Formula & Space group & Case & Functional & Remark & Result \\
\hline
ReTi–a-HfO$_{2}$ interface & - & - & ML-DFT-r2SCAN & a learned potential made the glass; this method failed a lab check & effective work function 3.70 eV \\
amorphous Si73Mo16Al11 oxynitride with 20% N & - & - & ML-DFT-r2SCAN & a learned potential made the glass & static dielectric constant 6.30 \\
monoclinic AlTi$_{2}$SbO$_{8}$ (211) surface & P2/c, monoclinic & - & ML-DFT-r2SCAN & - & ionization potential 7.66 eV \\
amorphous Co40Fe49B4Zr7 & - & - & ML-DFT-r2SCAN & a learned potential made the glass & density 7.95 g/cm³ \\
cubic NaF(100)/tetragonal Cu$_{2}$S(101) & - & - & ML-r²SCAN+rVV10 & this method failed a lab check & work of separation 0.36 J/m² \\
orthorhombic NdMg$_{2}$CoNi$_{2}$ & Cmcm, orthorhombic & - & ML-DFT-r2SCAN & - & plasma frequency 2.62 eV \\
cubic WCr$_{3}$ & Fm$\bar{3}$m, cubic & - & ML-PBEsol + SOC & - & resistivity at 300 K 18.1 μΩ cm \\
monoclinic As2TeSeS(100) surface & P21/m & - & ML-r²SCAN+rVV10 & - & surface energy 0.20 J/m² \\
GaWAuSeS3 & P2221 & Se vacancy & ML-r²SCAN+rVV10 with HSE06 band edges & further charges may be stable & transition level above valence band (0/-1) 1.36 eV \\
hexagonal Zr$_{3}$Ta$_{2}$S$_{3}$ & P6$_{3}$/mcm, hexagonal & - & ML-DFT-r2SCAN & - & shear modulus 65 GPa \\
hexagonal NaPuO$_{2}$(CO$_{3}$) & P6$_{3}$/mmc, hexagonal & - & ML-DFT-r2SCAN & - & formation energy -2.39 eV per atom \\
monoclinic Ni$_{3}$PdSi$_{4}$ & P2$_{1}$/m, monoclinic & - & ML-DFT-r2SCAN & - & mean linear thermal expansion at 300 K 9.9 ppm/K \\
orthorhombic beryllium sulfide & Amm2, orthorhombic & - & ML-DFT-r2SCAN & - & static dielectric constant 6.8 \\
double-layer Sb$_{2}$S$_{2}$Se & - & - & ML-r²SCAN+rVV10 & this method failed a lab check & work of separation 0.297 J/m² \\
orthorhombic Mg$_{3}$MoN$_{4}$ & Pmn2$_{1}$, orthorhombic & - & ML-DFT-HSE06 & - & electronic permittivity 4.71 \\
rhombohedral Dy$_{4}$S$_{3}$ & R$\bar{3}$m, rhombohedral & interchange of one Dy atom and one S atom, charge: 0 & ML-r²SCAN+rVV10 & - & energy to exchange two nearby atoms 6.64 eV \\